Machine-learning estimates, not calculations

Calculations on Pm-3m RbGeI3(100) on Fm-3m BaTe(100) with ML-estimated r2SCAN+rVV10 yield a work per unit area to separate the interface into two free surfaces of 0.33 J m⁻².
Calculations on TiGa₃(112) [I4/mmm]/Ca₂ZnN₂(001) [I4/mmm] with ML-estimated r2SCAN+rVV10 (remark: this method failed a lab check: work of separation) yield a work per unit area to separate the interface into two free surfaces of 1.68 J m⁻².
With ML-estimated r2SCAN+rVV10, we obtain for LaCuO₃(112̄0) [R3̄c]/Ge(100) [Fd3̄m] (remark: this method failed a lab check: work of separation) a work per unit area to separate the interface into two free surfaces of 2.16 J m⁻².
Calculations on TmNiSb(100) [F4̄3m]/AgInTe₂(001) [I4̄2d] with ML-estimated r2SCAN+rVV10 yield a work per unit area to separate the interface into two free surfaces of 1.62 J m⁻².
With ML-estimated r2SCAN+rVV10, we obtain for TiAl(001) [P4/mmm]/BaSnO₃(110) [Pm3̄m] (remark: this method failed a lab check: work of separation) a work per unit area to separate the interface into two free surfaces of 3.96 J m⁻².
Calculations on In(101) on Ga-ended Ti2GaC(0001) (211 MAX structure) with ML-estimated r2SCAN+rVV10 (remark: this method has passed no lab check, and failed one on pairs that react) yield a reversible work per unit area to separate the interface into two free surfaces of 1.49 J m⁻².
Calculations on V₃Si(100) [Pm3̄n]/Ag₂SiS₃(001) [P2₁/c] with ML-estimated r2SCAN+rVV10 (remark: this method failed a lab check: work of separation) yield a work per unit area to separate the interface into two free surfaces of 2.37 J m⁻².
Calculations on YCrO₃(100) [Pnma]/BiOF(001) [P4/nmm] with ML-estimated r2SCAN+rVV10 yield a work per unit area to separate the interface into two free surfaces of 1.04 J m⁻².
Calculations on K₂S(111) [Fm3̄m]/BeSe(110) [F4̄3m] with ML-estimated r2SCAN+rVV10 yield a work per unit area to separate the interface into two free surfaces of 0.24 J m⁻².
With ML-estimated r2SCAN+rVV10, we obtain for P-3m1 La2O3(01-11) on P-3m1 La2O2S(0001) a work per unit area to separate the interface into two free surfaces of 1.48 J m⁻².
Calculations on Pm-3m ScAl3(110) on R-3m Ba3Nb2O8(01-12) with ML-estimated r2SCAN+rVV10 (remark: this method failed a lab check: work of separation) yield a work per unit area to separate the interface into two free surfaces of 1.25 J m⁻².
Calculations on Hf₂Si(101) [I4/mcm]/Fe₃Al₂Si₄(010) [Cmcm] with ML-estimated r2SCAN+rVV10 yield a work per unit area to separate the interface into two free surfaces of 3.62 J m⁻².
With ML-estimated r2SCAN+rVV10, we obtain for SrPd₂(111) [Fd3̄m]/GaS(0001) [P6₃/mmc] (remark: this method failed a lab check: work of separation) a work per unit area to separate the interface into two free surfaces of 0.98 J m⁻².
Calculations on BaMoO₃(100) [Pm3̄m]/ScSi(010) [Cmcm] with ML-estimated r2SCAN+rVV10 yield a work per unit area to separate the interface into two free surfaces of 2.54 J m⁻².
With ML-estimated r2SCAN+rVV10, we obtain for P6422 TaSi2(10-10) on P4/mmm TiAl(110) a work per unit area to separate the interface into two free surfaces of 3.4 J m⁻².
With ML-estimated r2SCAN+rVV10, we obtain for Ir(111) in contact with SrVO₃(110) (remark: this method has passed no lab check, and failed one on pairs that react) a reversible work per unit area to separate the interface into two free surfaces of 1.33 J m⁻².
Calculations on Im-3m Nb(110) on R-3m Ba2NF(01-12) with ML-estimated r2SCAN+rVV10 (remark: this method failed a lab check: work of separation) yield a work per unit area to separate the interface into two free surfaces of 0.58 J m⁻².
Calculations on Hf(0001) [P6₃/mmc]/YOF(0001) [R3̄m] with ML-estimated r2SCAN+rVV10 (remark: this method failed a lab check: work of separation) yield a work per unit area to separate the interface into two free surfaces of 0.8 J m⁻².
Calculations on RbDyS₂(0001) [R3̄m]/MgO(100) [Fm3̄m] with ML-estimated r2SCAN+rVV10 yield a work per unit area to separate the interface into two free surfaces of 0.16 J m⁻².
With ML-estimated r2SCAN+rVV10, we obtain for Re(0001) [P6₃/mmc]/YNi₂(100) [Fd3̄m] a work per unit area to separate the interface into two free surfaces of 3.88 J m⁻².
With ML-estimated r2SCAN+rVV10, we obtain for Sb₂S₃(100) [Pnma]/SiGe(110) [F4̄3m] a work per unit area to separate the interface into two free surfaces of 1.01 J m⁻².
Calculations on TiSi₂(010) [Cmcm]/ZrIr₃(100) [Pm3̄m] with ML-estimated r2SCAN+rVV10 yield a work per unit area to separate the interface into two free surfaces of 5.47 J m⁻².
With ML-estimated r2SCAN+rVV10, we obtain for VIr₃(110) [Pm3̄m]/P(010) [Cmce] (remark: this method failed a lab check: work of separation) a work per unit area to separate the interface into two free surfaces of 3.63 J m⁻².
With ML-estimated r2SCAN+rVV10, we obtain for BeO(0001)A [P6₃mc]/ZnSiO₃(100) [C2/c] a work per unit area to separate the interface into two free surfaces of 1.79 J m⁻².
Calculations on NiAl(111) [Pm3̄m]/Ti₃SiC₂(0001) [P6₃/mmc] with ML-estimated r2SCAN+rVV10 yield a work per unit area to separate the interface into two free surfaces of 4.36 J m⁻².
Calculations on YGe₃(010) [Cmcm]/ZnS(101̄0) [P6₃mc] [4H polytype] with ML-estimated r2SCAN+rVV10 (remark: this method failed a lab check: work of separation) yield a work per unit area to separate the interface into two free surfaces of 1.6 J m⁻².
Calculations on I4/mmm In(101) on R-3c ScBO3(10-14) with ML-estimated r2SCAN+rVV10 (remark: this method failed a lab check: work of separation) yield a work per unit area to separate the interface into two free surfaces of 0.41 J m⁻².
With ML-estimated r2SCAN+rVV10, we obtain for Ga₂Se₃(010) [Cc]/InSb(100) [F4̄3m] a work per unit area to separate the interface into two free surfaces of 0.48 J m⁻².
Calculations on SrCO₃(100) [Pnma]/Ca₃BN₃(110) [P4/mmm] with ML-estimated r2SCAN+rVV10 yield a work per unit area to separate the interface into two free surfaces of 0.93 J m⁻².
With ML-estimated r2SCAN+rVV10, we obtain for LaCuO₃(011̄2) [R3̄c]/Zr₅Al₃C(101̄0) [P6₃/mcm] a work per unit area to separate the interface into two free surfaces of 7.3 J m⁻².
With ML-estimated r2SCAN+rVV10, we obtain for P6/mmm TiB2(10-12) on P42/mnm IrO2(100) a work per unit area to separate the interface into two free surfaces of 4.28 J m⁻².
With ML-estimated r2SCAN+rVV10, we obtain for MnIr(101) [P4/mmm]/NbGa₃(001) [I4/mmm] a work per unit area to separate the interface into two free surfaces of 3.87 J m⁻².